SbTeTi8 [No. 51] by ML-r2SCAN meta-GGA → V/N 17.7 Å³ per atom
Al4AuBa3 [No. 59] by ML-r2SCAN meta-GGA → reflectance at 450 nm 47.0 %
AlPd3Zn2 [No. 164] by ML-r2SCAN meta-GGA → unscreened free-electron (Drude) plasma energy 7.68 eV
Ge3La2Rh4Ti [No. 115] by ML-r2SCAN meta-GGA → electrical resistivity times electron mean free path (ρ·λ) for transport along the best axis 17.3 ×10⁻¹⁶ Ω m²
HoMoO4Br [C2/m], at 300 K by ML-r2SCAN meta-GGA → median free path of the heat carriers 8.7 nm
As2C15Li8Ti8 [No. 25] by ML-r2SCAN meta-GGA → imaginary part of the dielectric constant due to interband transitions at 1.25 eV 11.3
CaCoIrP2 [No. 119] by ML-r2SCAN meta-GGA → formation energy with SOC -0.85 eV/atom
Cl2H8NpO3Sn4 [No. 15] by ML-r2SCAN+rVV10 → splitting between the top valence band and the next same-spin band 0.014 eV
BiFNb2O6 [No. 74] by ML-r2SCAN+rVV10 shifted to the HSE06 gap → 589 nm refractive index 2.36
C12H16CuN2O8 [No. 2] by ML-r2SCAN+SOC → VB spin-splitting coefficient α 0.0000 eV Å
Na(110) on TiAl-ended Ti3AlN(001) (antiperovskite structure) by ML-r2SCAN+rVV10 → vertical distance across the interface 2.82 Å
Ca2O10Te3W [No. 111] by ML-r2SCAN+U → conduction-band density-of-states effective mass 2.58 m₀